crystal	space group	theory	remark	result
rhombohedral Ba₃SeO₆	R3̄	ML-HSEsol	without LO-TO splitting	top optical phonon 718 cm⁻¹
amorphous Hf-Al-Ti-Sc-O-N (cation ratio Hf:Al:Ti:Sc = 46:32:15:7, N/(N+O) = 0.31)	-	ML-r2SCAN+rVV10	a learned potential made the glass	density 6.86 g/cm³
amorphous Co–W–Pb–Y (51 at.% Co, 24 at.% W, 19 at.% Pb and 6 at.% Y)	-	ML-r2SCAN	a learned potential made the glass	formation energy 0.28 eV/atom
NaTa0.5Sb0.5O3/K0.5Ag0.5Ta0.5Nb0.5O3 on SrTiO3(001)	-	an ML model of a dielectric-dependent hybrid with spin–orbit coupling	this method failed a lab check	hole barrier from the first layer into the second -1.05 eV